| Compound | Space group | System | Functional | Remark | Result |
|---|---|---|---|---|---|
| Pa-3 RuS2(100) on I41/a SrMoO4(001) | - | - | ML-r²SCAN+rVV10 with HSE06 band edges | - | ΔE$_{v}$ (RuS$_{2}$ relative to SrMoO$_{4}$) 2.73 eV |
| Mo2C on O-terminated diamond(110) | - | - | ML-r²SCAN with HSE06 band edges | this method failed a lab check | n-type SBH 3.50 eV |
| GaP0.5625Sb0.4375/Si0.625Ge0.375 on GaAs(001) | - | - | ML-HSE06+SOC | this method failed a lab check | ΔE$_{v}$ (GaP$_{0.5625}$Sb$_{0.4375}$ relative to Si$_{0.625}$Ge$_{0.375}$) 0.19 eV |
| rhombohedral Ba$_{2}$CuSn intermetallic | R3m | - | ML-r²SCAN+rVV10 | - | plasma frequency 2.06 eV |
| trigonal Y$_{2}$CoMgSn$_{2}$ intermetallic | P3m1 | (10$\bar{1}$2) facet | ML-RPBE | - | energy of nitrogen adsorption with the revised Perdew–Burke–Ernzerhof (RPBE) functional -1.31 eV |
| CsScW2O8 | P-3m1 | - | ML-HSE | - | ε$_{∞}$ 2.78 |
| monoclinic potassium aluminum selenide KAlSe$_{2}$ (100) surface | C2/c | - | ML-r²SCAN+rVV10 | - | surface energy γ 0.27 J/m2 |
| monoclinic barium silver scandium selenide BaAgScSe$_{3}$ | P2$_{1}$/m | Sr at the Ag position, growth conditions most conducive to defect formation | ML-r²SCAN+rVV10 with HSE06 band edges | further charges may be stable | defect formation energy E^f for a mid-gap Fermi level 2.94 eV |
| orthorhombic C3 Ge3 Nb4 Sc1 V1 | I2$_{1}$2$_{1}$2$_{1}$ | - | ML-r²SCAN | - | bulk modulus B$_{0}$ 183 GPa |
| glassy aluminum calcium zirconium silicon oxynitride (Al$_{0.77}$Ca$_{0.12}$Zr$_{0.07}$Si$_{0.04}$O$_{0.748}$N$_{0.498}$) | - | - | ML-r²SCAN with HSE06's shift | a learned potential made the glass; this method failed a lab check | estimated Tauc gap 4.20 eV |
| monoclinic Ga1 Gd1 Pt6 Si4 | Pm | - | ML-GGA-PBEsol | - | electrical resistivity at 300 K 36.4 uOhm cm |
| orthorhombic P (phosphorus) | Cmce | substitutional Zn dopant | ML-r²SCAN+rVV10 with HSE06 band edges | further charges may be stable | acceptor ionization energy (0/-1) 0.02 eV |